# Output of a DFT surrogate for real and hypothetical materials

Calculations on Ga4NiSr (Cmcm, #63) with ML-DFT-r2SCAN yield a net spin moment of 0.000 μB per atom.